Q: What does ML-DFT (r2SCAN) give for monoclinic Rb3Cu8Se6 (rubidium copper selenide) (C2/m, no. 12)?
A: The estimated band gap is 0.0 eV.

Q: What does ML-DFT (r2SCAN) give for C6Te2F12 (P21/c)?
A: The electronic permittivity by r2SCAN is 2.6.

Q: What does ML-DFT (r2SCAN) give for tetragonal intermetallic TaCrPt6 (P4/mmm, no. 123)?
A: The energy of formation is -0.6 eV/atom.

Q: What does ML-r2SCAN+rVV10 with HSE06 band edges give for AlInP2 (001) [zincblende (100)] on top of perovskite calcium stannate (010)?
A: The valence offset (film less substrate) is 1.8 eV.

Task: estimate the ML-DFT (LDA) result for monoclinic MgSiO3 (P21, no. 4).
Answer: shear modulus 36 GPa

Q: What does ML-DFT (r2SCAN) give for trigonal Ba5Sr5Si2Pd4 (P3m1, no. 156)?
A: The bulk modulus is 19 GPa.

Task: estimate the ML-r2SCAN+rVV10 result for hexagonal ScPtGe (scandium platinum germanide) (P-62m, no. 189).
Answer: shear modulus 70 GPa

Task: estimate the ML-r2SCAN+rVV10 result for P42/mnm SnO2(101) on R-3 CaPtF6(11-20) (remark: this method failed a lab check).
Answer: work of separation 1.0 J/m²